Estimated by a model fitted to DFT

compound; method; remark; ideal work of separation (W_sep) [J/m2]
hexagonal TiSe (10-10)/cubic CdTe (110) interface; ML-predicted r2SCAN+rVV10; this method failed a lab check: work of separation; 0.75
P63/mmc Hf2S(0001) on P42/nmc Nb4O5(201); ML-predicted r2SCAN+rVV10; -; 3.6
hexagonal SrPd5 (0001)/cubic Mo (110) interface; ML-predicted r2SCAN+rVV10; -; 4.89
tetragonal HfO2 (100)/orthorhombic Ag2BaSnSe4 (001) interface; ML-predicted r2SCAN+rVV10; -; 0.65
orthorhombic Y3Ge5 (001)/monoclinic NdS2 (100) interface; ML-predicted r2SCAN+rVV10; this method failed a lab check: work of separation; 1.02
cubic K2Te (110)/tetragonal InGaP2 (112) [zincblende (110)] interface; ML-predicted r2SCAN+rVV10; -; 0.65
cubic NbIr3 (100)/tetragonal ZnCN2 (110) interface; ML-predicted r2SCAN+rVV10; this method failed a lab check: work of separation; 1.57
orthorhombic TaB (010)/hexagonal Zn (0001) interface; ML-predicted r2SCAN+rVV10; -; 3.61
P-3m1 Ag2F(10-10) on I4/mmm MoSi2(001); ML-predicted r2SCAN+rVV10; -; 2.33
Fm-3m Cu(100) on C2/c Ta6S(001); ML-predicted r2SCAN+rVV10; -; 4.48
cubic VN (100)/cubic ScPd3 (100) interface; ML-predicted r2SCAN+rVV10; -; 2.65
tetragonal Zr3Si (110)/cubic AlAs (110) interface; ML-predicted r2SCAN+rVV10; this method failed a lab check: work of separation; 2.63